A fitted model's guesses

[ML-r2SCAN+rVV10 with HSE06 band edges] Ag2BiGaTe4 (space group I-4), Ag on Bi's site, in the growth that favours it most (remark: further charges may be stable): formation energy (EF = Eg/2) = 0.29 eV
[ML-r2SCAN with HSE06 band edges] trigonal AlGeO6Pa (space group No. 163), Pa_i, in the growth that favours it most (remark: further charges may be stable): formation energy (EF = Eg/2) = 4.37 eV
[ML-r2SCAN with HSE06 band edges] rhombohedral Al7GaO12 (space group No. 148), Mg_Al, in the growth that favours it most (remark: further charges may be stable): formation energy (EF = Eg/2) = -0.18 eV
[ML-r2SCAN+rVV10 with HSE06 band edges] monoclinic Cd2MgTe3 (space group No. 9), Li_Mg, in the growth that favours it most (remark: further charges may be stable): formation energy (EF = Eg/2) = 0.20 eV